Properties predicted by machine learning for known or invented materials.

ML-r2SCAN with HSE06 band edges run on tetragonal ordered Al0.75In0.25As [P-4], substitutional Fe on the In site (Fe_In), in the growth environment that most promotes this defect (remark: further charges may be stable) finished: formation energy in the 0 charge state with the Fermi level at the valence band maximum = 1.0 eV
ML-r2SCAN+rVV10 run on a-(ZnO)0.609(SnO2)0.304(Ga2O3)0.087 (remark: a learned potential made the glass) finished: average cation coordination number = 4.8
ML-r2SCAN run on hexagonal Sr5Zn4In [P-62m] (remark: probably metallic, and in good metals electrons carry most of the heat) finished: minimum lattice thermal conductivity = 0.40 W m-1 K-1
ML-r2SCAN run on cubic Ni4Ga3Si [Im-3m] finished: reflectance (λ = 650 nm) = 50 %